Estimates for ideal, clean interfaces

- In(001)/Ti4O5(100): estimated r2SCAN+rVV10 W_sep 1.46 J m-2
- AlB2-type YSi2(11-20)/Cs2Se3(110): estimated r2SCAN+rVV10 (remark: this method failed a lab check: work of separation) W_sep 0.78 J m-2
- LaScO3(111)/Ag3AsS4(010): estimated r2SCAN+rVV10 W_sep 0.66 J m-2
- Pd4Se(001)/Cs(110): estimated r2SCAN+rVV10 W_sep 1.42 J m-2
- Cs2HgO2(001)/KI(100): estimated r2SCAN+rVV10 W_sep 0.16 J m-2
- Fd-3m LaRu2(100) on I4/mmm In(110): estimated r2SCAN+rVV10 W_sep 2.38 J m-2
- F-43m AlAs(110) on R-3m KTbS2(10-14): estimated r2SCAN+rVV10 W_sep 0.67 J m-2
- As2Se3(010)/FeGa3(001): estimated r2SCAN+rVV10 W_sep 0.98 J m-2
- Nb3Pt(100)/ScS(100): estimated r2SCAN+rVV10 W_sep 2.33 J m-2
- Fe3O4(100)/Sr2Nb2O7(010): estimated r2SCAN+rVV10 (remark: this method failed a lab check: work of separation) W_sep 1.13 J m-2
- VIr3(100)/Ru2Si(001): estimated r2SCAN+rVV10 W_sep 5.42 J m-2
- cubic SrZrO3(110)/InN(11-20): estimated r2SCAN+rVV10 W_sep 1.51 J m-2
- P4/nmm LaCuOSe(101) on Pnma MoO3(100): estimated r2SCAN+rVV10 W_sep 0.74 J m-2
- ScB2(10-11)/V3Ge(110): estimated r2SCAN+rVV10 W_sep 4.16 J m-2
- CuAu(001)/GaP(100): estimated r2SCAN+rVV10 (remark: this method failed a lab check: work of separation) W_sep 2.49 J m-2
- Ta2Se(001)/Mo(100): estimated r2SCAN+rVV10 W_sep 1.95 J m-2
- CrB(021)/TiB2(10-12): estimated r2SCAN+rVV10 W_sep 5.65 J m-2
- P4/mcc NbTe4(100) on I4/mcm V5Si3(100): estimated r2SCAN+rVV10 W_sep 2.71 J m-2
- Pnma PdGe(011) on P63/mmc Tl(10-10): estimated r2SCAN+rVV10 W_sep 1.48 J m-2
- P63mc MoN(10-10) on Fm-3m NaCl(110): estimated r2SCAN+rVV10 (remark: this method failed a lab check: work of separation) W_sep 1.18 J m-2
- Mo2GaC(0001)/TiAl3(112): estimated r2SCAN+rVV10 W_sep 4.48 J m-2
- Os(10-10)/YCuS2(100): estimated r2SCAN+rVV10 (remark: this method failed a lab check: work of separation) W_sep 1.78 J m-2
- Cmcm SrSn(111) on Pm-3m HfRu(100): estimated r2SCAN+rVV10 W_sep 3.19 J m-2
- CaTi2O4(001)/AuZn(100): estimated r2SCAN+rVV10 W_sep 1.73 J m-2
- Cu3Al(100)/CuAu(101): estimated r2SCAN+rVV10 W_sep 3 J m-2
- Cmcm ScSi(111) on Fm-3m HfN(100): estimated r2SCAN+rVV10 W_sep 2.09 J m-2
- Y3Ge5(001)/ZrRu(110): estimated r2SCAN+rVV10 W_sep 2.88 J m-2
- Re(0001)/CuInSe2(110): estimated r2SCAN+rVV10 (remark: this method failed a lab check: work of separation) W_sep 2.04 J m-2
- MgPd(111)/PtTe(0001): estimated r2SCAN+rVV10 W_sep 1.59 J m-2
- V3Sb(100)/AcH2(111): estimated r2SCAN+rVV10 W_sep 1.82 J m-2
- Mo3Si(111)/Sn(101): estimated r2SCAN+rVV10 W_sep 3.12 J m-2
- P-3m1 Ta2C(10-10) on P42/mnm RuO2(100): estimated r2SCAN+rVV10 W_sep 5.96 J m-2